Surrogate-model predictions

I migration by the vacancy mechanism in CdTe (space group F-43m) (zinc-blende, on Te's site, paired with a vacancy of Te, charge +3) was studied in ML-predicted HSE06, where its long-range migration barrier equals 1.27 eV.

Vanadium migration by the interstitial mechanism in GaP (space group F-43m) (zinc-blende, charge +1) was studied in surrogate r2SCAN, where its migration barrier equals 0.99 eV.

Be(i) [0] in GaAs (zinc-blende) was studied in ML-r2SCAN, where its long-range migration barrier equals 0.87 eV.

Hf migration by the interstitial mechanism in Cu2O (space group Pn-3m) (cuprite, charge +2) was studied in ML-HSE06, where its energy barrier for diffusion (excluding formation) equals 0.97 eV.

Within surrogate r2SCAN, Cd migration by the vacancy mechanism in Sc2O3 (space group Ia-3) (bixbyite, on Sc's site, paired with a vacancy of Sc, charge -4) is found to have a migration barrier of 2.31 eV.

Mn on interstitial sites in the +1 charge state in MgO (space group Fm-3m) (rock-salt) was studied in estimated r2SCAN, where its diffusion barrier equals 0.46 eV.

Br in interstitial configuration, q = +1 in La2O3 (hexagonal) was studied in estimated r2SCAN, where its energy barrier for diffusion (excluding formation) equals 1 eV.

Within ML-predicted r2SCAN, substitutional Ca on the Co sublattice diffusing with a Co vacancy in CoSi2 (space group Fm-3m) (fluorite-type) is found to have a migration enthalpy of 2.79 eV.